# Machine-learning estimates for real and hypothetical materials (not simulated directly)

When a (0001)-oriented surface of trigonal V<sub>19</sub>P<sub>5</sub> (P-3) is calculated with ML-r2SCAN meta-GGA, the WF is 3.92 eV.
We ran ML-r2SCAN meta-GGA on a (0001)-oriented surface of trigonal YMgMnInMo<sub>4</sub> (P-3m1) and found that its WF is 3.40 eV.
We ran ML-DFT (PBEsol) on a (0 1 0)-oriented surface of orthorhombic SrPdGa<sub>3</sub> (Cmcm) and found that its WF is 3.73 eV.
We ran ML-DFT (PBEsol) on a (1 3 0)-oriented surface of orthorhombic Li<sub>2</sub>Hf<sub>3</sub> (Cmcm) and found that its WF is 3.37 eV.
We ran ML-r2SCAN+rVV10 on the (21-31) surface of Sc6Ti6Te11S (P6/mmm) and found that its WF is 3.79 eV.
We ran ML-r2SCAN meta-GGA on a (0 0 1)-oriented surface of tetragonal Ca<sub>2</sub>Al<sub>7</sub>GaP<sub>3</sub> (I-4m2) and found that its WF is 3.23 eV.
We ran ML-r2SCAN+rVV10 on a (01-12)-oriented surface of trigonal HfTi<sub>5</sub> (P-3m1) and found that its WF is 3.87 eV.
We ran ML-DFT (PBEsol) on a (1 1 0)-oriented surface of tetragonal Fr<sub>3</sub>Ag<sub>2</sub>F<sub>6</sub> (I4/mmm) and found that its WF is 4.73 eV.